{"compound": "Mg4Cu6Ge15O40(012) surface", "space_group": "P1", "method": "ML-r2SCAN", "surface energy σ [J m⁻²]": 0.9}
{"compound": "LaPtZn", "space_group": "I41md", "system": "neutral La vacancy defect (VLa), La-rich", "method": "ML-r2SCAN", "formation energy [eV]": 3.7}
{"compound": "amorphous Ti55Si21Zr13Sc11 oxide", "method": "ML-r2SCAN+rVV10", "remark": "a learned potential made the glass", "E_form [eV atom⁻¹]": -3.3}
{"compound": "Np9IBr21Cl2", "space_group": "P3m1", "method": "ML-r2SCAN+rVV10", "ΔHf [eV atom⁻¹]": -1.9}
{"compound": "ZnAl4P4Se", "space_group": "R3m", "method": "ML-HSE06 with spin-orbit coupling where it matters, over all directions", "CBM effective mass [m_0]": 0.4}
{"compound": "melt-quenched amorphous Ag–Ge–Te (38 at.% Ag, 38 at.% Ge and 24 at.% Te)", "method": "ML-r2SCAN+rVV10", "remark": "a learned potential made the glass", "E_form [eV atom⁻¹]": 0.1}
{"compound": "elemental manganese (Mn)", "space_group": "I-43m", "system": "dilute-limit Sn incorporation", "method": "ML-r2SCAN", "E_sol relative to the pure solute element [eV]": -0.3}
{"compound": "La2Ni3/O-terminated diamond(110) Schottky junction", "method": "ML-r2SCAN with HSE06 band edges", "remark": "this method failed a lab check", "n-type SBH [eV]": 3.4}
{"compound": "Ag2InAlO4", "space_group": "P-3m1", "system": "Cl on O's site", "method": "ML-HSE06", "remark": "further charges may be stable", "charge-state transition level (0/+1) referenced to the VBM [eV]": 2.0}
{"compound": "YBi3Te6", "space_group": "R3m", "method": "ML-r2SCAN+rVV10", "isotropic average of the lattice thermal conductivity tensor at 300 K without isotopic disorder (phonon Boltzmann equation, r2SCAN meta-GGA) [W/m-K]": 1.5}
{"compound": "Hf5Sn3 on AlGaSb2(001)", "method": "ML-r2SCAN", "interfacial energy σ [J m⁻²]": 0.4}
{"compound": "SnZn2CO6", "space_group": "Pm", "method": "ML-r2SCAN", "CBM effective mass [m_0]": 0.4}